Estimates, from a fitted model

# ML-estimated shear modulus μ [GPa]; ML-estimated linear thermal expansion coefficient [10⁻⁶ K⁻¹]; ML-estimated melting temperature [kelvins]; ML-estimated formation enthalpy [eV/atom]
CsI0.95Ga0.05, 6.8 48.1 871 -1.75
K2SbSe2, 9.1 29.3 868 -0.97
SrLiF3, 47.1 26.3 1239 -3.83
TiNi2BiSb2 [F-43m], 47.8 12.5 1172 -0.38
GdTlAg2Te3, 15.5 16.2 1091 -0.68
Zn2SnGeP4, 45.7 6.5 1225 -0.29
AlSiMo, 123 8.8 1955 -0.44
Ta0.8Nb0.2C0.994, 217 7.2 3899 -0.74
Al0.8Ni6.32Pd0.704Pt0.176, 76 12.7 1558 -0.21
Cs4CuGe2F14, 11.4 22.7 807 -2.80
VNiSn, 58 11.5 1343 -0.21
SrNaF3, 30.0 25.4 1306 -3.70
Sr2ZnP2, 31.0 13.5 1559 -1.04
BaLaBiO4, 33.6 13.4 1597 -2.65
C0.9975Si0.0025, 542 1.1 2410 -0.04
Zn0.74Fe0.18Mg0.0784Ni0.0016Al2O4, 103 6.5 2022 -3.06
Nb0.279Mo0.732Co1.9691Ni0.0199, 108 9.7 1659 -0.08
Pt0.92Pd0.08, 66 9.0 1936 0.02
Mg3Ta4Rh9C6Ge2, 83 8.7 1792 -0.45
La2V4Ir2O17, 34.9 5.3 1520 -2.39
AlCrCu2 [Fm-3m], 52 15.2 1316 -0.11
PtRhNi [Fm-3m], 90 10.8 1692 -0.05
ScCd2, 36.4 16.7 1304 -0.32
IN, 6.3 43.2 346 0.57
TbInSi2, 37.7 13.6 1322 -0.48
Cu2SiO4 [Pnma], 52 9.1 1481 -1.80
Er3Cr3W2O15, 91 7.6 2085 -2.87
Ba5Gd6Al6Pb2O27, 65 10.0 1900 -3.24
C2CoEr, 96 8.7 1961 -0.44
YB2Ta2, 117 6.4 2490 -0.54
Sc6Zn3SiO14, 69 7.8 2064 -3.32
Sn5Ti6Ni, 61 11.7 1589 -0.47